ML-r²SCAN predicts that a film of NiSb on GaP(110) has an interfacial energy of 0.9 J/m2.

ML-r²SCAN predicts that ScSe on Ge(111) has an interfacial energy of 0.2 J/m2.